Machine-learning estimates, not calculations

| Compound | Symmetry | System | Functional | Remark | Result |
|---|---|---|---|---|---|
| monoclinic IGZO | P2/m | complex of a Lu dopant on an In site and a Li interstitial defect, ordered mixed crystal | ML-predicted HSE06 | - | complex binding energy for (Lu_In–Li_i) (q = +1) from Lu_In (q = 0) + Li_i (q = +1) (energy released on pairing) 0.04 eV |
| baddeleyite-type hafnium oxide | - | complex of a Cu dopant on a Hf site and a Be interstitial defect | surrogate HSE06 | shallow levels aren't counted | E(1-/0) - E_VBM 2.4 eV |
| rock-salt magnesium oxide | - | complex of a Sc dopant on a Mg site and a Fe interstitial defect | ML-HSE06 | shallow levels aren't counted | E_CBM - E(1+/2+) 2.37 eV |
| 4H-silicon carbide | - | complex of a Cl interstitial defect and a N interstitial defect | estimated HSE06 | - | complex binding energy for EF = Ev + Eg/2 (energy released on pairing) 1.75 eV |
| wurtzite GaN | P63mc | Cl on N's site next to Sc on Ga's site | surrogate HSE06 | shallow levels aren't counted | E(0/2+) - E_VBM 3.01 eV |
| cubic zinc telluride | F-43m | migration of the W_Zn–Vac_Zn pair, zinc-blende, charge state -2 | estimated HSE06 | - | migration barrier 1.78 eV |
| tetragonal germanium dioxide | - | complex of an As dopant on a Ge site and a Ga dopant on an O site | estimated HSE06 | - | complex binding energy for (As_Ge–Ga_O) (q = +6) from As_Ge (q = +1) + Ga_O (q = +5) (energy released on pairing) -1.32 eV |
| zinc-blende indium phosphide | F-43m | complex of a B dopant on an In site and a Ni interstitial defect | estimated HSE06 | - | complex binding energy for n-type limit, EF = Ec (energy released on pairing) 0.27 eV |
| sapphire (alumina) | - | complex of a Ga dopant on an Al site and a Sr dopant on an Al site | estimated HSE06 | shallow levels aren't counted | E(3-/1-) - E_VBM 7.76 eV |
| α-quartz silica | P3221 | complex of a Fe dopant on a Si site and an O vacancy defect | estimated HSE06 | - | complex binding energy for (Fe_Si–Vac_O) (q = 0) from Fe_Si (q = 0) + Vac_O (q = 0) (energy released on pairing) 2.42 eV |
| cubic aluminum | Fm-3m | migration of the La_Al–Vac_Al pair, fcc | estimated r2SCAN | - | migration barrier 1.78 eV |
| zinc-blende ZnS | - | complex of a W dopant on a Zn site and a Ni interstitial defect | estimated HSE06 | - | complex binding energy for (W_Zn–Ni_i) (q = -2) from W_Zn (q = -2) + Ni_i (q = 0) (energy released on pairing) 0.58 eV |